Q: What does ML-DFT-r2SCAN give for Sc6AgIn5 (space group No. 10)?
A: The reflectivity (633 nm) is 51 %.